Estimates, from a fitted model

Columns: ML-estimated heat conductivity [W m⁻¹ K⁻¹]; ML-estimated formation enthalpy [eV per atom]; ML-estimated T_m [kelvins]
Zr₀.₈₃Ti₀.₁₇NiSb: 6.3 -0.74 1700
BiMgSe: 1.67 -0.77 1100
Nb₂CuBiO: 7.4 -0.78 1400
Rb₉GeBiSe₇: 0.454 -1.12 960
TaTe₃: 6.1 -0.36 1400
Hg(GaO₂)₂: 4.25 -1.72 1400
tetragonal BaBiBrO₂ (I4/mmm, No. 139): 1.15 -2.11 1300
Sm8Te3O9: 3.36 -3.35 2300
S8Ge5: 3.26 -0.41 810
Rb₂LiYAs₂: 1.13 -0.94 1200
Ta₂PtS₆: 14.9 -0.92 1600
FeP₆Pt: 14.3 -0.50 1500
monoclinic AsK₂RbS₄ (P2₁/m, No. 11): 0.99 -1.05 880
Ca0.4Sr0.6F2: 3.95 -4.23 1600
YFe₄Bi₁₂: 1.84 -0.03 820
TaPtFe: 10.4 -0.45 2000